A fitted model's guesses for materials that may not exist

Hf-doped Al at 550 K was studied in ML-DFT-r2SCAN, where its Gibbs free energy of grain boundary segregation equals -0.3 eV.
A F(Se) center in Be₂Zn₆Se₇S (I4/mmm) (in the growth that favours it most) was studied in ML-r2SCAN+rVV10 with HSE06 band edges (remark: further charges may be stable), where its E_form (E_F at midgap) equals 1.7 eV.
Within ML-r2SCAN+rVV10, Zn₀.₄₃Si₀.₃₉B₀.₁₈O₁.₃₅₁N₀.₀₈₆ glass (remark: a learned potential made the glass) is found to have a per-atom formation energy of -2.3 eV per atom.
Within ML-r2SCAN+rVV10 with HSE06 band edges, the α-AlAsO₄ (0001)/pyrochlore La₂Sn₂O₇ (100) heterojunction is found to have a VBO (film relative to the substrate) of -1.7 eV.
Cs₃Rb₂NaCl₆ (C2/m) was studied in ML-r2SCAN and r2SCAN+rVV10, where its ε(0) equals 5.6.
Ti₃NiAl₃Ge₂ (P-62m) was studied in ML-DFT-r2SCAN, where its bulk modulus equals 134 GPa.
Within ML-r2SCAN+rVV10 with HSE06 band edges, Li (110) on SiO₂ (100) (rutile type) is found to have a Schottky barrier height for electrons of 1.6 eV.
C14H13NO4 (Pc) was studied in ML-r2SCAN+rVV10 (remark: without LO-TO splitting), where its ω_max(Γ) equals 3249 1/cm.
The (010) surface of WCs6In5 (Cmmm) was studied in ML-RPBE, where its CO adsorption energy (RPBE) equals -0.6 eV.
amorphous S91Sr5Zn4 oxide was studied in ML-r2SCAN+rVV10 (remark: a learned potential made the glass), where its mass density (ρ) equals 3.0 g/cm^3.
the CsLa₂SbS₂(0001) surface (P-3m1) was studied in ML-r2SCAN+rVV10, where its ionisation energy equals 1.4 eV.
Within ML-DFT-r2SCAN, the (01-12) surface of Th2N2Se (P-3m1) is found to have a surface energy σ of 0.9 J/m2.